Values estimated by a neural network for real and hypothetical materials (not first-principles results):

ML-r2SCAN on a learned potential's paths predicts that interstitial cadmium (Cd_i) diffusion in Ba2CdUO6 (Fm-3m, no. 225) (ion charge: 2, path: the easiest) has a migration barrier of 0.3 eV.
ML-DFT-r2SCAN predicts that KRb2Sr8Mg4P9 (C2/c, no. 15) has a B_0 of 37 GPa.
ML-DFT-HSE06 predicts that CaMn4BeF20 (Pc, no. 7) has an electronic dielectric constant of 2.4.
ML-DFT-r2SCAN predicts that NPd2GaSi2 (Pnma, no. 62) has a formation energy of -0.5 eV atom⁻¹.
an ML model of a dielectric-dependent hybrid with spin–orbit coupling gives the interface of Ca0.5Sr0.5SnO3 with silver niobate (substrate: SrTiO3(001)) (remark: this method failed a lab check) a conduction band offset E_c(second layer) − E_c(first layer) of -1.3 eV.
ML-DFT (LDA) predicts that the (100) surface of Sc5Pt2Sb (I4/mcm) has a surface formation energy of 1.4 J/m2.
ML-r2SCAN with HSE06 band edges predicts that Nd on Ti's site in TiGeO4 (Cmmm) (in the growth that favours it most) (remark: further charges may be stable) has an E_form (E_F at midgap) of 3.9 eV.
ML-r2SCAN+rVV10 predicts that the (023) surface of Y4SbSe2 (Cmcm) has a work function φ of 3.2 eV.